compound & space group & theory & mean linear CTE at room temperature [10⁻⁶/K] \\
\hline
La3Ga2BiSO8 & P-3 & ML-r²SCAN & 10.2 \\